Surrogate-model predictions

P4/mbm Nb3B2(100) on P63/mmc Tc(10-11) by surrogate r²SCAN+rVV10 => work of interfacial separation 5.38 J/m²
monoclinic SrGa₄O₇(110) covered by cubic Ca(110) by surrogate r²SCAN+rVV10 (remark: this method failed a lab check: work of separation) => work of interfacial separation 2.27 J/m²
cubic GaN(110) covered by tetragonal PdS(101) by surrogate r²SCAN+rVV10 => work of interfacial separation 1.2 J/m²
Fm-3m Rb2O(111) on F-43m AlAs(111)A by surrogate r²SCAN+rVV10 => work of interfacial separation 0.45 J/m²
hexagonal TaSi₂(101̄0) covered by cubic V₃Ge(110) by surrogate r²SCAN+rVV10 => work of interfacial separation 5.73 J/m²
cubic BaSnO₃(110) covered by cubic V₃Sn(110) by surrogate r²SCAN+rVV10 (remark: this method failed a lab check: work of separation) => work of interfacial separation 3.91 J/m²
orthorhombic PtSi(011) covered by hexagonal Mg(101̄1) by surrogate r²SCAN+rVV10 => work of interfacial separation 2.12 J/m²
cubic BaF₂(110) covered by B2 SmRh(100) by surrogate r²SCAN+rVV10 (remark: this method failed a lab check: work of separation) => work of interfacial separation 0.92 J/m²